Estimated by a model fitted to DFT

Q: What does ML-predicted r²SCAN+rVV10 give for Li(110)/orthorhombic perovskite-structured LaGaO$_{3}$(100) (remark: this method failed a lab check: a work of adhesion's change between two substrates)?
A: The W$_{sep}$ is 1.89 J/m2.

Task: estimate the ML-predicted r²SCAN+rVV10 result for the Hf(0001) (P6$_{3}$/mmc)/YRh$_{2}$(111) (Fd-3m) interface.
Answer: W$_{sep}$ 3.71 J/m2

Q: What does ML-predicted r²SCAN+rVV10 give for the NdHg(111) (Pm-3m)/MgAg(100) (Pm-3m) interface?
A: The W$_{sep}$ is 1.73 J/m2.

Q: What does ML-predicted r²SCAN+rVV10 give for R-3m KLaO2(10-14) on Fd-3m La2Sn2O7(100)?
A: The W$_{sep}$ is 1.33 J/m2.